Surrogate-model predictions

Formula; Method; Remark; Work of separation W_sep [J/m^2]
L12 TmIn3(110) grown on cubic YMg(100); ML-predicted r²SCAN+rVV10; -; 2.31
TiSi2(001) [Cmcm] grown on cubic CaO(100); ML-predicted r²SCAN+rVV10; this method failed a lab check: work of separation; 0.88
Fd-3m La2Zr2O7(110) on Fm-3m LiBr(110); ML-predicted r²SCAN+rVV10; -; 0.62
antifluorite Na2O(111) grown on antifluorite K2S(111); ML-predicted r²SCAN+rVV10; -; 0.31
R32 Ni3Se2(01-12) on P21 Te2O5(001); ML-predicted r²SCAN+rVV10; this method failed a lab check: work of separation; 0.54
Pm-3m Ba3SnO(100) on Immm Li2PdO2(001); ML-predicted r²SCAN+rVV10; this method failed a lab check: work of separation; 1.42
cubic MgSe2(110) grown on cubic CdTe(110); ML-predicted r²SCAN+rVV10; -; 0.8
orthorhombic PdGe(011) grown on α-Tl(10-10); ML-predicted r²SCAN+rVV10; -; 1.48
monoclinic TaSe3(001) grown on orthorhombic VB(010); ML-predicted r²SCAN+rVV10; -; 2.53
B2 TmTl(110) grown on B35 CoSn(20-21); ML-predicted r²SCAN+rVV10; -; 2.21
R-3m PdCoO2(0001) on Fm-3m LiBr(100); ML-predicted r²SCAN+rVV10; this method failed a lab check: work of separation; 1.27
ε-Ni3N(0001) grown on orthorhombic Bi2GeO5(100); ML-predicted r²SCAN+rVV10; this method failed a lab check: work of separation; 1.75
P4/nmm BiOBr(001) on Pnma GdScO3(001); ML-predicted r²SCAN+rVV10; -; 0.54
Ce(001) on HfN(001) (rock salt structure); ML-predicted r²SCAN+rVV10; this method has passed no lab check, and failed one on pairs that react; 2.4
Sr(001) on Mg-ended KMgF3(001) (cubic perovskite structure); ML-predicted r²SCAN+rVV10; this method failed a lab check: a work of adhesion's change between two substrates; 0.35
orthorhombic CuSe2(010) grown on tetragonal V3B2(110); ML-predicted r²SCAN+rVV10; -; 4.19
fcc Cu(100) grown on rhombohedral RbSmSe2(10-14); ML-predicted r²SCAN+rVV10; this method failed a lab check: work of separation; 1.02
orthorhombic CaAg(111) grown on CrB-type TaB(111); ML-predicted r²SCAN+rVV10; -; 2.29
orthorhombic Nb3B4(001) grown on cubic Mg2Sn(110); ML-predicted r²SCAN+rVV10; this method failed a lab check: work of separation; 2.39
B2 PrCd(111) grown on cubic ThN(111); ML-predicted r²SCAN+rVV10; -; 2
Fm-3m Ir(100) on I41/a CaWO4(001); ML-predicted r²SCAN+rVV10; this method failed a lab check: work of separation; 1.07
tetragonal MoB(001) grown on cubic KCl(110); ML-predicted r²SCAN+rVV10; this method failed a lab check: work of separation; 0.53
hexagonal Hf5Ge3(10-10) grown on tetragonal TiAl(110); ML-predicted r²SCAN+rVV10; -; 3.52
Cmcm CrB(111) on P63/mmc Ti(0001); ML-predicted r²SCAN+rVV10; -; 5.42
Cmcm TiSi2(021) on R-3m Ca2AsI(0001); ML-predicted r²SCAN+rVV10; this method failed a lab check: work of separation; 0.26
monoclinic TaSe3(10-1) grown on B2 HoHg(111); ML-predicted r²SCAN+rVV10; -; 2.38
P-3m1 HfTe2(0001) on Fd-3m LaNi2(111); ML-predicted r²SCAN+rVV10; -; 1.39
face-centered cubic Pd(111) grown on orthorhombic PtGe(001); ML-predicted r²SCAN+rVV10; -; 3.32
cubic CuBr(100) grown on cubic AlP(110); ML-predicted r²SCAN+rVV10; -; 1.05
P63/mmc Co(10-11) on P63/mmc NiSb(0001); ML-predicted r²SCAN+rVV10; -; 3.38
rhombohedral YOF(0001) grown on orthorhombic InI(010); ML-predicted r²SCAN+rVV10; -; 0.27
body-centered cubic W(100) grown on β-Co(100); ML-predicted r²SCAN+rVV10; -; 4.85